Estimated by a model fitted to DFT

At the ML-predicted hybrid DFT (HSE06) level, boron incorporated on the copper sublattice next to sodium incorporated on the copper sublattice in cuprite Cu₂O (remark: shallow levels aren't counted) shows an E(+2/+1) - E_VBM of 0.7 eV.

According to estimated hybrid DFT (HSE06), a P_Si-Na_i pair in alpha-quartz SiO2 (space group P3_221, trigonal) has a pairing energy for neutral defects (positive = bound) of 3.72 eV.

According to ML-predicted DFT (r2SCAN), the zirconium–vacancy pair moving on the carbon sublattice in C (space group Fd-3m, cubic) (diamond-cubic, doubly negative) has a migration barrier of 8.64 eV.

At the ML-estimated hybrid DFT (HSE06) level, the beryllium–vacancy pair moving on the germanium sublattice in GeO2 (space group P4_2/mnm, tetragonal) (rutile, net charge -6) shows a migration barrier of 2.27 eV.

At the ML-estimated hybrid DFT (HSE06) level, an In_W-Sn_W pair in 2H-WSe2 (space group P6_3/mmc, hexagonal) (remark: shallow levels aren't counted) shows an E(-1/-2) - E_VBM of 0.57 eV.

According to ML-hybrid DFT (HSE06), the titanium–vacancy pair moving on the zinc sublattice in ZnO (space group P6_3mc, hexagonal) (wurtzite, doubly negative) has a migration barrier of 1.49 eV.

According to estimated hybrid DFT (HSE06), a Sn_Sr-N_i pair in tetragonal SrTiO3 (space group I4/mcm, tetragonal) (remark: shallow levels aren't counted) has an E_CBM - E(+5/+4) of 2.54 eV.

According to surrogate DFT (r2SCAN), Ti migration by the interstitial mechanism in ZnS (space group F-43m) (zinc-blende, charge +3) has a migration barrier of 1.43 eV.